Estimates for ideal, clean interfaces

crystal  theory  remark  result
I41/amd Mo2N(001) on I41/amd YSi2(001)  ML-estimated r²SCAN+rVV10  -  work of separation per unit area 3.04 J/m^2
BaMgF4 (010)/SnSe (010) (Cmcm) stack  ML-estimated r²SCAN+rVV10  -  work of separation per unit area 0.34 J/m^2
Fm-3m KCl(100) on Pnma YCuS2(100)  ML-estimated r²SCAN+rVV10  -  work of separation per unit area 0.3 J/m^2
Ta4N5 (001)/CdO (100) stack  ML-estimated r²SCAN+rVV10  this method failed a lab check: work of separation  work of separation per unit area 2.64 J/m^2
Ba3SnO (100)/Gd2BiO2 (001) stack  ML-estimated r²SCAN+rVV10  -  work of separation per unit area 1.79 J/m^2
NiAl (110) in contact with N-ended Ta2N (11−21)  ML-estimated r²SCAN+rVV10  this method has passed no lab check, and failed one on pairs that react  interface separation energy 2.51 J/m^2
ZrCoBi (100)/CdSnAs2 (100) stack  ML-estimated r²SCAN+rVV10  -  work of separation per unit area 1.47 J/m^2
Ni (110)/YSF (0001) stack  ML-estimated r²SCAN+rVV10  this method failed a lab check: work of separation  work of separation per unit area 0.9 J/m^2